Machine-learning estimates (not calculations).

crystal & space group & system & method & remark & result \\
\hline
LaAg$_3$Sb$_2$ & P4/nmm, no. 129 & - & ML-DFT (r2SCAN) & - & bulk modulus 71 GPa \\
Ta4Al2C & Pbam & (121) surface & ML-DFT (r2SCAN) & - & γ$_{surf}$ 2.63 J/m² \\
InCr$_2$Te & P4/mmm, no. 123 & - & ML-r2SCAN+rVV10 & - & modulus of elasticity in shear 31.0 GPa \\
zirconium(II) chloride (ZrCl$_2$) & P6$_3$/mmc, no. 194 & - & ML-r2SCAN+D4 & - & estimated band gap E$_g$ 1.06 eV \\
La$_3$PSe$_2$ & Immm, no. 71 & - & ML-r2SCAN+rVV10 & - & estimated band gap E$_g$ 0.00 eV \\
CuGaAl$_2$O$_5$ & P3m1, no. 156 & - & ML-DFT (r2SCAN) & - & hole mass 5.2 mₑ \\
face-centered tetragonal indium metal & - & dilute Cu impurity & ML-DFT (r2SCAN) & - & ΔH$_{sol}$ (elemental solute reference) 0.77 eV \\
melt-quenched amorphous Ga–Al–Ge–As (51 at.% Ga, 9 at.% Al, 22 at.% Ge and 18 at.% As) & - & - & ML-r2SCAN+D3 & a learned potential made the glass & estimated band gap (tail states excluded) 1.67 eV \\
ZrPdCa & C2, no. 5 & - & ML-DFT (r2SCAN) & - & modulus of elasticity in shear 24.0 GPa \\
crystalline TiVAl$_2$/a-ZrO$_2$ interface, interfacial oxygen 7 nm⁻² & - & - & ML-DFT (r2SCAN) & a learned potential made the glass; this method failed a lab check & effective metal work function 3.77 eV \\
RbYSe$_2$ & R$\bar{3}$m, no. 166 & - & ML-hybrid DFT (HSE06) & - & estimated band gap E$_g$ 2.81 eV \\
RbMn2BiF11 & R3 & (01-15) surface & ML-r2SCAN+U+rVV10 & - & γ$_{surf}$ 0.36 J/m² \\